Properties predicted by machine learning for known or invented materials (not calculations)

[ML-r²SCAN with HSE06's shift] amorphous Al53P24Si23 oxide (remark: a learned potential made the glass; this method failed a lab check): predicted Tauc gap = 6.7 eV
[ML-r²SCAN] Cr12N13 (I4/m): bulk modulus = 249 GPa
[ML-r²SCAN] Cu2O7PV (Cm), (010) surface, from the bulk band edges: ionization energy = 7.5 eV
[ML-r²SCAN] Ga2AsSb(001) with a ScNiSi overlayer: interface energy = 0.4 J/m²
[ML-r²SCAN] As3B4Cu (P-43m), (110) surface: surface energy = 1.0 J/m2
[ML-r²SCAN] B10CrSc8 (P4/nbm): phonon-limited resistivity at 300 K = 61 μΩ cm
[ML-HSE06] LiSrN (Pnma): predicted band gap = 1.8 eV
[ML-r²SCAN] Ru3Si2Th (P63/mcm): shear modulus = 93 GPa
[ML-r²SCAN] TaZr2 (I4/mmm), (107) surface: work function = 3.7 eV
[ML-r²SCAN] amorphous Nb0.79P0.21 (remark: a learned potential made the glass): density = 7.6 g/cm³
[ML-r²SCAN+rVV10] bilayer ZrSTe (remark: this method failed a lab check): work of separation = 0.29 J/m²
[ML-r²SCAN+rVV10 with HSE06 band edges] Sn(100)/HfGeO4(001): electron barrier = 1.6 eV
[ML-r²SCAN] Al2NpTa2 (I4/mmm), (101) surface: surface energy = 2.1 J/m2
[ML-HSE06] Am2Gd3NdO18Ra6 (I-4m2) (remark: 4f levels left out): predicted band gap = 2.5 eV
[ML-r²SCAN] GeSe (Cc): mean lattice thermal conductivity with one isotope of each element at 300 K by the Boltzmann equation in r2SCAN = 3 W/(m K)
[ML-r²SCAN] O3RbSi3 (Fddd): mean electron effective mass = 1.0 m_e
[ML-RPBE] FePdZr4 (P4/mcc), (001) surface: adsorption energy of CO by RPBE = -2.7 eV
[ML-r²SCAN+rVV10] Ag3Cd2Ge2NaTe8 (Cm), (021) surface: ionization energy = 5.2 eV
[ML-r²SCAN+rVV10] amorphous Sn34Ge27In20Mg19 oxide (remark: a learned potential made the glass): formation energy = -1.9 eV/atom
[ML-r²SCAN with HSE06's shift] amorphous Ti57Fe43 oxide (remark: a learned potential made the glass; this method failed a lab check): predicted Tauc gap = 3.9 eV
[ML-r²SCAN] As16Ge3Sc18Ti3 (C2/m): formation energy = -1.4 eV/atom
[ML-r²SCAN+rVV10] BeK2S8Sn2Sr3 (P-1): formation energy = -1.5 eV/atom
[ML-r²SCAN] CSn2V4 (Pbam): plasma frequency = 2.3 eV
[ML-r²SCAN+rVV10] HgF2·H2O (P21/c): mean electron effective mass = 0.5 m_e
[ML-r²SCAN] CrLaOY2 (P4/mmm): plasma frequency = 3.0 eV
[ML-r²SCAN] BiEr2O6ThZn3 (Cmm2): shear modulus = 45 GPa
[ML-r²SCAN] AlPtRuSbTi2 (R3m), neutral platinum vacancy (VPt), Pt-rich: formation energy = 4.4 eV
[ML-r²SCAN] Ba4Mn3Pt5Au3 (C2/m) (remark: without LO-TO splitting): highest zone-center phonon frequency = 207 cm-1
[ML-r²SCAN+rVV10] As4Ga2In2MgTe (P1): shear modulus = 28 GPa
[ML-r²SCAN+rVV10] CdO2Pd (P63/mmc): bulk modulus = 156 GPa
[ML-r²SCAN+rVV10] MgSe2TeZn2 (P-3), temperature: 300: mean lattice thermal conductivity with one isotope of each element at 300 K by the Boltzmann equation in r2SCAN = 6 W/(m K)
[ML-r²SCAN+rVV10 with HSE06 band edges] Zn(0001)/TiO2-ended SrTiO3(001): electron barrier = 0.2 eV